Calculated results with some random noise added

When a H interstitial adjacent to Si-site C (H_{i}–C_{Si}) in beta-Si3N4 (P63/m, No. 176) is calculated with approximate hybrid DFT (HSE06), the association energy for C_{Si}× + H_{i}• → (C_{Si}–H_{i})• (positive if bound) is 0.66 eV.

When F on O's site next to interstitial H in HfZrO4 (Pc) (an ordered alloy) is calculated with approximate hybrid DFT (HSE06), the association energy for F_{O}• + H_{i}′ → (F_{O}–H_{i})× (positive if bound) is -0.1 eV.

When Ga-site Sn adjacent to Ga-site In (Sn_{Ga}–In_{Ga}) in zinc-blende GaAs is calculated with approximate hybrid DFT (HSE06), the association energy for neutral pair from neutral constituents (positive if bound) is 0.37 eV.

When La-site Hf adjacent to La-site Al (Hf_{La}–Al_{La}) in A-type La2O3 is calculated with approximate hybrid DFT (HSE06) (remark: a level of Hf_La(0) may be missing), the association energy for Al_{La}′ + Hf_{La}× → (Al_{La}–Hf_{La})′ (positive if bound) is 0.51 eV.

We ran approximate hybrid DFT (HSE06) on O-site S adjacent to Si-site Ga (S_{O}–Ga_{Si}) in α-quartz SiO2 (P3221, No. 154) and found that its association energy for neutral pair from neutral constituents (positive if bound) is 2.14 eV.

When substitutional O adjacent to substitutional Ge (O_{C}–Ge_{C}) in diamond (C) is calculated with approximate hybrid DFT (HSE06), the association energy for Ge_{C}× + O_{C}× → (Ge_{C}–O_{C})× (positive if bound) is 2.22 eV.

When an oxygen–hafnium divacancy (Va_{O}–Va_{Hf}) in Hf1 O2 (Pca21, No. 29) is calculated with approximate hybrid DFT (HSE06) (remark: v_Hf(-4) may not be converged; v_Hf can rearrange into a lower defect), the association energy for Va_{Hf}′′′′ + Va_{O}• → (Va_{Hf}–Va_{O})′′′ (positive if bound) is 2.19 eV.

We ran approximate hybrid DFT (HSE06) on a H interstitial adjacent to O-site N (H_{i}–N_{O}) in zircon-type HfSiO4 and found that its association energy for N_{O}′ + H_{i}• → (N_{O}–H_{i})× (positive if bound) is 2.51 eV.

We ran approximate hybrid DFT (HSE06) on Bi on Ge's site next to Bi on Ge's site in diamond-cubic Ge (Fd-3m) and found that its association energy for Fermi energy at the conduction band edge (positive if bound) is 0.73 eV.

We ran approximate hybrid DFT (HSE06) on a Li interstitial adjacent to substitutional Ga (Li_{i}–Ga_{Si}) in diamond cubic Si (Fd-3m, No. 227) and found that its association energy for Ga_{Si}′ + Li_{i}• → (Ga_{Si}–Li_{i})× (positive if bound) is 0.85 eV.

We ran approximate hybrid DFT (HSE06) on a vacant N site adjacent to Ga-site Si (Va_{N}–Si_{Ga}) in wurtzite GaN and found that its association energy for Si_{Ga}• + Va_{N}′ → (Si_{Ga}–Va_{N})× (positive if bound) is -0.17 eV.

When a vacancy of Si next to interstitial F in zinc-blende SiGe (F-43m) (an ordered alloy) is calculated with approximate hybrid DFT (HSE06) (remark: v_Si–F_i(-2) can rearrange into a lower defect; F_i can rearrange into a lower defect), the association energy for Fermi energy at the conduction band edge (positive if bound) is 0.49 eV.

We ran approximate hybrid DFT (HSE06) on a vacant Ga site adjacent to In-site Sn (Va_{Ga}–Sn_{In}) in Ga1 In1 O4 Zn1 (P2/m, No. 10) (chemically ordered alloy) (remark: the host may rearrange around Sn_In–v_Ga(+1); the host may rearrange around v_Ga(0); v_Ga can rearrange into a lower defect) and found that its association energy for Sn_{In}• + Va_{Ga}× → (Sn_{In}–Va_{Ga})• (positive if bound) is -0.42 eV.

We ran approximate hybrid DFT (HSE06) on Al-site Ti adjacent to N-site C (Ti_{Al}–C_{N}) in wurtzite AlN (P63mc, No. 186) (remark: C_N–Ti_Al(+4) may not be converged) and found that its association energy for C_{N}••• + Ti_{Al}• → (C_{N}–Ti_{Al})•••• (positive if bound) is -0.72 eV.

We ran approximate hybrid DFT (HSE06) on a vacant Sn site adjacent to O-site F (Va_{Sn}–F_{O}) in α-SnO (P4/nmm, No. 129) and found that its association energy for neutral pair from neutral constituents (positive if bound) is 1.63 eV.

When a F interstitial adjacent to Si-site Sc (F_{i}–Sc_{Si}) in 4H-SiC is calculated with approximate hybrid DFT (HSE06), the association energy for Sc_{Si}′ + F_{i}• → (Sc_{Si}–F_{i})× (positive if bound) is 1.07 eV.